Calculated results with some random noise added

{"compound": "zircon-type HfSiO4", "system": "P in place of one Si atom next to the Si vacancy", "method": "approximate HSE06", "remark": "P_Si–v_Si(-3) may not be converged; P_Si–v_Si can rearrange into a lower defect", "ε(0/-3) − E_V [eV]": 2.65}
{"compound": "4H-SiC", "system": "Be substituting for Si directly beside Be on the Si sublattice", "method": "approximate HSE06", "remark": "Be_Si–Be_Si can rearrange into a lower defect", "ε(-2/-3) − E_V [eV]": 1.62}
{"compound": "monoclinic ZrO2", "system": "N in place of one O atom paired with a H_i interstitial", "method": "approximate HSE06", "transition level above valence band (0/-2) [eV]": 4.16}
{"compound": "baddeleyite-type HfO2", "system": "W_Hf-H_i complex", "method": "approximate HSE06", "+1/0 charge-state transition energy above the VBM [eV]": 3.33}